Formula & Symmetry & Functional & Result \\
\hline
Al2Ni3Sn8Ge3Pt4Au & P-4m2 & ML-r2SCAN meta-GGA & mean atomic volume 19.4 A^3/atom \\
monoclinic MoPd2Pt & No. 10 & ML-r2SCAN meta-GGA & free-carrier plasma energy without interband screening 6.16 eV \\